Estimates, from a fitted model

# ML-estimated hardness [GPa]
TmAl₃Si₃ | 5.2
Mo₀.₈W₀.₂O₃ | 4.76
Al₂S₆SiSr | 4.60
Yb₂Pr₃Cr₃Sn₂O₁₆ | 12.7
HfZrTiVAs | 7.0
Pr₁.₉₆Ho₁.₀₄NbO₇ | 8.0
Ge₀.₃Sn₀.₇Bi₂Te₄ | 0.61
MnSSb | 2.51